ML estimates for real and hypothetical materials

With ML-r²SCAN, we obtain for Zr/V site exchange in ZrVO4 [P2_1/c, No. 14] (charge: 0) a formation energy of a pair of neighbouring anti-site defects of 0.3 eV.
With ML-r²SCAN, we obtain for Ga/O site exchange in hexagonal HoGaO3 [P6_3cm, No. 185] (charge: 0) a formation energy of a pair of neighbouring anti-site defects of 9.9 eV.
With ML-r²SCAN, we obtain for Ge/Ba site exchange in filled skutterudite BaPt4Ge12 (charge: 0) a formation energy of a pair of neighbouring anti-site defects of 2.7 eV.
With ML-r²SCAN, we obtain for Cu and Ag on each other's sites in LuCo5Cu4AgMo [F-43m] (charge: 0) a formation energy of a pair of neighbouring anti-site defects of -0.2 eV.
Calculations on P and Sc on each other's sites in ScP [P63/mmc] (charge: 0) with ML-r²SCAN yield a formation energy of a pair of neighbouring anti-site defects of 7.7 eV.
Calculations on Ge and Si on each other's sites in Ta4GeSi7 [P-1] (charge: 0) with ML-r²SCAN yield a formation energy of a pair of neighbouring anti-site defects of -0.1 eV.
With ML-r²SCAN, we obtain for Au/P site exchange in Si3P3Au2 [P1, No. 1] (charge: 0) a formation energy of a pair of neighbouring anti-site defects of 1.6 eV.
Calculations on Sc/Tl site exchange in TlSc5O8 [C2/m, No. 12] (charge: 0) with ML-r²SCAN yield a formation energy of a pair of neighbouring anti-site defects of 2.9 eV.
Calculations on Ge/Pt site exchange in platinum digermanide [Pnnm, No. 58] (charge: 0) with ML-r²SCAN yield a formation energy of a pair of neighbouring anti-site defects of 2.3 eV.
Calculations on Eu and S on each other's sites in EuSO3 [Cmcm] (charge: 0) with ML-r²SCAN yield a formation energy of a pair of neighbouring anti-site defects of 4.2 eV.
With ML-r²SCAN, we obtain for Se/Sr site exchange in Sr4N2Se [Cmcm, No. 63] (charge: 0) a formation energy of a pair of neighbouring anti-site defects of 6.0 eV.
With ML-r²SCAN+rVV10, we obtain for Pd and Zr on each other's sites in Pd2ZrSe3 [C2/m] (charge: 0) a formation energy of a pair of neighbouring anti-site defects of 1.5 eV.
Calculations on Al/Hf site exchange in Hf4AlP [I422, No. 97] (charge: 0) with ML-r²SCAN yield a formation energy of a pair of neighbouring anti-site defects of 3.0 eV.
With ML-r²SCAN, we obtain for Ir/Ti site exchange in TiNbMoIr [F-43m, No. 216] (charge: 0) a formation energy of a pair of neighbouring anti-site defects of 2.1 eV.
Calculations on Au and Ge on each other's sites in BaAu3Ge3 [Pmmn] (charge: 0) with ML-r²SCAN yield a formation energy of a pair of neighbouring anti-site defects of 0.4 eV.
Calculations on S/Al site exchange in Gd3MgAlS7 [P6_3, No. 173] (charge: 0) with ML-r²SCAN+rVV10 yield a formation energy of a pair of neighbouring anti-site defects of 5.3 eV.